Estimates for ideal, clean interfaces

compound & functional & remark & ideal work of separation [J/m2] \\
\hline
TiAlN$_{2}$(001) [rock salt (100)] on top of VTc(100) & estimated r2SCAN+rVV10 & - & 5.89 \\
AgAlO$_{2}$(10$\bar{1}$0) on top of MgSiAs$_{2}$(101) & estimated r2SCAN+rVV10 & - & 1.06 \\
Pb(001)–HfGeO$_{4}$(001) interface & estimated r2SCAN+rVV10 & this method failed a lab check: a work of adhesion's change between two substrates & 0.44 \\
Y(0001)–CaTiO$_{3}$(100) interface & estimated r2SCAN+rVV10 & this method failed a lab check: a work of adhesion's change between two substrates & 2.25 \\
WC(11$\bar{2}$0) on top of HfIr$_{3}$(111) & estimated r2SCAN+rVV10 & - & 5.84 \\
Pna21 LiB3O5(100) on Pnma YCrO3(100) & estimated r2SCAN+rVV10 & - & 1.99 \\
P63/mcm Ti5Si3(10-10) on Fd-3m TiW(110) [bcc (110)] & estimated r2SCAN+rVV10 & - & 4.5 \\
Ru(10$\bar{1}$0) on top of LuIr$_{2}$(111) & estimated r2SCAN+rVV10 & - & 4.67 \\